# Estimates from a network trained on simulations for materials that may not exist (not calculations)

mercury nickel sulfide (HgNi2S8) (Cc) was studied in ML-r2SCAN+rVV10, where its elastic constant (C11) equals 76 GPa.